{"compound": "rhombohedral Br₈Mg₃Na₂", "space_group": "R3̄m, #166", "method": "ML-r2SCAN", "electronic permittivity": 2.91}
{"compound": "tetragonal AlCuMg₂O₄", "space_group": "I4̄2m, #121", "method": "ML-r2SCAN", "electronic permittivity by r2SCAN": 3.50}
{"compound": "hexagonal K₆MnTe₄", "space_group": "P6₃mc, #186", "method": "ML-r2SCAN", "electronic permittivity by r2SCAN": 3.84}
{"compound": "orthorhombic Ag₂Cl₄Pu", "space_group": "Cmce, #64", "method": "ML-r2SCAN", "electronic permittivity": 4.54}
{"compound": "triclinic Ag₂O₁₂W₃Zn₂", "space_group": "P1, #1", "method": "ML-HSE06", "electronic permittivity": 4.20}
{"compound": "tetragonal Co₃Ga₂O₆", "space_group": "I4/mmm, #139", "method": "ML-r2SCAN", "electronic permittivity by r2SCAN": 4.85}
{"compound": "orthorhombic AgAlCd₂Se₄", "space_group": "Cmcm, #63", "method": "ML-r2SCAN and r2SCAN+rVV10", "electronic permittivity": 6.72}
{"compound": "monoclinic O₄PbSn", "space_group": "C2/c, #15", "method": "ML-HSE06", "electronic permittivity": 4.90}
{"compound": "Sc3In5O12", "space_group": "Ia-3d", "method": "ML-r2SCANh", "electronic permittivity": 4.24}
{"compound": "cubic Bi₃LuO₆", "space_group": "Ia3̄, #206", "method": "ML-r2SCAN", "electronic permittivity": 5.29}
{"compound": "CuGaAl2O5", "space_group": "P21/m", "method": "ML-r2SCAN", "electronic permittivity": 3.99}
{"compound": "trigonal GaGePS", "space_group": "P3m1, #156", "method": "ML-r2SCAN and r2SCAN+rVV10", "electronic permittivity": 8.01}
{"compound": "triclinic MoO₁₂Te₃Y₂", "space_group": "P1̄, #2", "method": "ML-r2SCAN", "electronic permittivity": 4.40}
{"compound": "tetragonal CuGaS₂", "space_group": "I4̄2d, #122", "method": "ML-r2SCAN", "electronic permittivity by r2SCAN": 7.47}
{"compound": "tetragonal AgBiMo₂O₈", "space_group": "I4̄, #82", "method": "ML-PBE0", "electronic permittivity": 4.94}
{"compound": "AgIn2SbS2", "space_group": "P6122", "method": "ML-HSE06", "electronic permittivity": 9.4}
{"compound": "KY2NbGe2O10", "space_group": "P-1", "method": "ML-r2SCAN", "electronic permittivity by r2SCAN": 3.55}
{"compound": "triclinic AgAsGeS₄", "space_group": "P1, #1", "method": "ML-HSE06", "electronic permittivity": 6.16}
{"compound": "orthorhombic BiF₅Tl₂", "space_group": "Cmcm, #63", "method": "ML-r2SCAN", "electronic permittivity": 3.30}
{"compound": "monoclinic O₈Pd₃Sr₂", "space_group": "C2/m, #12", "method": "ML-r2SCAN", "electronic permittivity": 6.25}
{"compound": "tetragonal RbTe₄Y", "space_group": "P4/nbm, #125", "method": "ML-r2SCAN", "electronic permittivity": 8.5}
{"compound": "monoclinic Br₇ITa₃", "space_group": "Cm, #8", "method": "ML-r2SCAN and r2SCAN+rVV10", "electronic permittivity": 6.36}
{"compound": "orthorhombic CdMg₂Nb₆Se₁₂Te₆", "space_group": "Pccn, #56", "method": "ML-r2SCAN", "electronic permittivity by r2SCAN": 10.6}
{"compound": "orthorhombic As₂Cs₂InNa", "space_group": "Ibam, #72", "method": "ML-HSE06", "electronic permittivity": 6.56}